# Estimates from a network trained on simulations for materials that may not exist

With ML-r²SCAN, we obtain for monoclinic LaSi8Pt2Rh2 (space group P2/m, monoclinic) a wavelength of the reflectance dip of 597 nm.
Calculations on orthorhombic K2TeSe3 (space group Pnma, orthorhombic) with ML-r²SCAN+rVV10 yield a κ_min of 0.329 W/m·K.
With ML-r²SCAN, we obtain for ZrNi2Ru3W3 (space group P4/mmm) a second-order elastic constant C12 of 217 GPa.
With ML-r²SCAN, we obtain for BaSr2CaZn (space group P4/mmm) a V/N of 46.5 Å3/atom.
With ML-r²SCAN, we obtain for monoclinic ScAu4Mn3 (space group P2/m, monoclinic) a v_F,rms of 4.82 ×10⁵ m/s.
Calculations on monoclinic In2Te2S (space group Cc, monoclinic) (T = 300 K) with ML-r²SCAN+rVV10 yield a median phonon lifetime (heat-carrying modes) of 32.1 ps.
With ML-r²SCAN+rVV10, against HSE06's band edges, we obtain for a H interstitial in orthorhombic BaDyCuTe3 (space group Cmcm, orthorhombic) (remark: 4f levels left out) an ionization energy of the deepest defect level, measured from the nearer band edge of 0.432 eV.
With ML-r²SCAN+rVV10, we obtain for Sr3Ga2P4 (space group Pnnm) a m*_DOS,h of 0.77 m₀.